# Machine-learning estimates

Q: What does ML-r²SCAN+rVV10 give for non-crystalline P22Se37S41 (remark: a learned potential made the glass)?
A: The energy of formation from the elements is -0.02 eV per atom.

Task: estimate the ML-r²SCAN+rVV10 result for non-crystalline (In2O3)0.431(SnO2)0.482(SiO2)0.058(Nb2O5)0.029 (remark: a learned potential made the glass).
Answer: energy of formation from the elements -1.88 eV per atom

Task: estimate the ML-r²SCAN+rVV10 result for amorphous hafnium zirconium aluminum silicon oxide (Al/(Hf+Zr+Al+Si) = 0.19, Zr/(Hf+Zr+Al+Si) = 0.18, Si/(Hf+Zr+Al+Si) = 0.05) (remark: a learned potential made the glass).
Answer: energy of formation from the elements -3.59 eV per atom

Q: What does ML-r²SCAN+rVV10 give for non-crystalline Al35Se32S33 (remark: a learned potential made the glass)?
A: The energy of formation from the elements is -0.93 eV per atom.

Q: What does ML-r²SCAN+rVV10 give for non-crystalline (Al2O3)0.389(ZnO)0.389(SiO2)0.222 (remark: a learned potential made the glass)?
A: The energy of formation from the elements is -2.78 eV per atom.

Q: What does ML-r²SCAN+rVV10 give for amorphous Nb81Si19 oxynitride with 18% N (remark: a learned potential made the glass)?
A: The energy of formation from the elements is -2.56 eV per atom.

Q: What does ML-r²SCAN+rVV10 give for non-crystalline Ge43As33Se24 (remark: a learned potential made the glass)?
A: The energy of formation from the elements is 0.02 eV per atom.

Q: What does ML-r²SCAN+rVV10 give for non-crystalline Si0.75Ca0.25O1.407N0.229 (remark: a learned potential made the glass)?
A: The energy of formation from the elements is -2.79 eV per atom.

Q: What does ML-r²SCAN+rVV10 give for non-crystalline Y80C12N5H3 (2.634 g/cc) (remark: a learned potential made the glass)?
A: The energy of formation from the elements is -0.11 eV per atom.

Task: estimate the ML-r²SCAN+rVV10 result for non-crystalline (ZnO)0.671(In2O3)0.146(Ga2O3)0.073(SnO2)0.11 (remark: a learned potential made the glass).
Answer: energy of formation from the elements -1.69 eV per atom

Q: What does ML-r²SCAN+rVV10 give for amorphous Te71Bi17In12 oxide (remark: a learned potential made the glass)?
A: The energy of formation from the elements is -1.22 eV per atom.

Q: What does ML-r²SCAN+rVV10 give for amorphous Si57B19Ti14Na10 oxide (remark: a learned potential made the glass)?
A: The energy of formation from the elements is -2.90 eV per atom.

Q: What does ML-r²SCAN+rVV10 give for non-crystalline (Nb2O5)0.495(Ta2O5)0.243(Ga2O3)0.131(HfO2)0.131 (remark: a learned potential made the glass)?
A: The energy of formation from the elements is -2.85 eV per atom.

Q: What does ML-r²SCAN+rVV10 give for amorphous Lu96Ni4 oxide (remark: a learned potential made the glass)?
A: The energy of formation from the elements is -3.63 eV per atom.

Q: What does ML-r²SCAN+rVV10 give for non-crystalline (SnO2)0.463(WO3)0.326(ZnO)0.158(Ga2O3)0.053 (remark: a learned potential made the glass)?
A: The energy of formation from the elements is -1.93 eV per atom.

Q: What does ML-r²SCAN+rVV10 give for non-crystalline (ZrO2)0.358(HfO2)0.312(Ta2O5)0.156(SiO2)0.173 (remark: a learned potential made the glass)?
A: The energy of formation from the elements is -3.36 eV per atom.